Machine-learning estimates, not calculations

Calculations on the complex formed by a Hf-for-Ge substitution and a vanadium interstitial in alpha-quartz germanium(IV) oxide with ML-predicted HSE (remark: shallow levels aren't counted) yield a (-/0) thermodynamic transition level above the valence band edge of 4.97 eV.